Estimates, from a fitted model

# ML-estimated band-gap energy [eV]; ML-estimated melting point [kelvins]; ML-estimated bulk modulus [gigapascals]; ML-estimated shear modulus [gigapascals]
CuAlS0.21Se1.79: 2.7, 1388, 78, 30
Br6Cs2KY: 5.4, 1077, 14.1, 7.5
AsScS3: 1.8, 1108, 31.9, 20
Sb0.4Dy0.6VO4: 2.5, 1714, 123, 49
thallium phosphide (TlP): 0.41, 807, 55, 25
CaO6SSr2: 5.5, 1910, 106, 52
H4N2O6Zn: 3.9, 457, 21.9, 11
Cu1.45Ag0.55ZnSnS4: 1.5, 1216, 66, 26